Learned estimates of DFT results for known or invented materials (not simulated directly)

When a zirconium(0001) coating on tantalum pentoxide (110) is calculated with ML-r2SCAN+rVV10 with HSE06 band edges, the electron barrier is 0.63 eV.